Surrogate-model predictions

* PtSe2 (0001)/tetragonal PbTiO3 (100) stack: ML-predicted r²SCAN+rVV10 (remark: this method failed a lab check: work of separation) work of separation (WoS) 0.41 J/m²
* Fe3O4 (100)/PdAs2 (100) stack: ML-predicted r²SCAN+rVV10 work of separation (WoS) 1.78 J/m²
* Ag (110)/AuSn (10-11) stack: ML-predicted r²SCAN+rVV10 work of separation (WoS) 1.91 J/m²
* Ta2Si (101)/Hf (10-10) stack: ML-predicted r²SCAN+rVV10 work of separation (WoS) 4.05 J/m²
* La (001) deposited on TaN (110) (rock salt structure): ML-predicted r²SCAN+rVV10 (remark: this method has passed no lab check, and failed one on pairs that react) interfacial cleavage energy 3.18 J/m²
* TiRu (100)/SrY2O4 (001) stack: ML-predicted r²SCAN+rVV10 (remark: this method failed a lab check: work of separation) work of separation (WoS) 1.86 J/m²
* YbIn (100)/Zr5Al3C (10-10) stack: ML-predicted r²SCAN+rVV10 work of separation (WoS) 2.52 J/m²
* CoPt (100)/ZnSe (110) stack: ML-predicted r²SCAN+rVV10 (remark: this method failed a lab check: work of separation) work of separation (WoS) 1.54 J/m²